Machine-learning estimates, not calculations

[ML-HSE06] B1 MgO, substitutional aluminum on the magnesium sublattice next to substitutional tellurium on the oxygen sublattice (remark: shallow levels aren't counted): transition level below conduction band (+3/+2) = 5.62 eV